Please note that all values here are machine-learned estimates of the indicated method's results, not actual calculations or measurements. Some random noise has been added.

The surrogate HSE data give the binding energy of the complex (neutral defects, > 0 is attractive) for a complex of an O vacancy defect and Zn in an interstitial position (v_O–Znᵢ) in cubic Cu₂O (#224) as 1.62 eV.
Within the surrogate HSE approximation, the association energy (positive means attraction) for neutral pair from neutral constituents for Te on Sb's site next to interstitial Li in zinc-blende GaSb (F-43m) takes the value 0.43 eV.
Evaluating the relaxed separation work (lower of the values for leaving the impurity on the film or on the substrate) for LaB6(111) coated with Ba(110), with 9.4e14 oxygen atoms per square centimetre at the boundary (remark: not checked against measurements) with surrogate r²SCAN gives about 1.20 J/m^2.
With the surrogate HSE functional, the E<sub>b</sub> for neutral pair from neutral constituents (isolated defects minus complex) for Fe on La's site next to interstitial B in hexagonal La2O3 (P-3m1) works out to 4.2 eV.
